| Crystal | Space group | Method | Mean field temperature [K] |
|---|---|---|---|
| hexagonal AlMoO₂ | P6₃/mmc | ML-DFT (r2SCAN) | 1080 |